Neural-network predictions for materials that may not exist.

We ran ML-r2SCAN+rVV10 on the (1 0 0) Li3 Sb1 Se4 surface (space group Pna21) and found that its ionization energy is 5.87 eV.
When Gd3 Li1 Na2 O12 Ti3 (space group P-3) is calculated with ML-DFT-r2SCAN (remark: without LO-TO splitting), the highest phonon wavenumber at q = 0 (without LO–TO splitting) is 808 cm⁻¹.
When amorphous Pt51Si27Bi22 oxide is calculated with ML-r2SCAN with HSE06's shift (remark: a learned potential made the glass; this method failed a lab check), the estimated E_g (Tauc) is 3.75 eV.
We ran ML-DFT-r2SCAN on Zr3Sn on amorphous HfO2 (remark: a learned potential made the glass) and found that its ideal work of separation with unrelaxed surfaces is 2.67 J/m^2.
When the (01-12) Ba3 O9 Sc4 surface (space group R-3m) is calculated with ML-DFT-r2SCAN, the ionization energy is 4.40 eV.
We ran ML-r2SCAN+rVV10 on the (10-12) Ca1 S1 Se1 Zn1 surface (space group P3m1) and found that its surface energy per unit area is 0.58 J/m^2.
We ran ML-r2SCAN with HSE06's shift on non-crystalline Hf–Al–O–N (25.1 at.% Hf, 14.1 at.% Al, 39.5 at.% O and 21.3 at.% N) (remark: a learned potential made the glass; this method failed a lab check) and found that its estimated E_g (Tauc) is 3.78 eV.
When non-crystalline Si–Y–B–O (18.2 at.% Si, 12.7 at.% Y, 5.5 at.% B and 63.6 at.% O) is calculated with ML-r2SCAN with HSE06's shift (remark: a learned potential made the glass; this method failed a lab check), the estimated E_g (Tauc) is 6.51 eV.
We ran an ML model of the study of adsorption in HSE06+D4 (starting from r2SCAN's structures) on the (4 0 1) Na2 O10 Sr4 surface (space group C2/m) and found that its ΔE_ads of H (HSE06-D4) is -0.45 eV.
When Al2 Ga1 P3 (space group Cmc21) is calculated with ML-DFT-r2SCAN, the electronic contribution to the dielectric constant from r2SCAN is 8.01.
We ran ML-r2SCAN+rVV10 on C14H17IO3 (space group Cm) and found that its hole effective mass is 8.6 m_e.
When Ac1 Ga9 La3 O22 Ta1 (space group C2/c) is calculated with ML-DFT-HSE06, the estimated energy gap is 5.08 eV.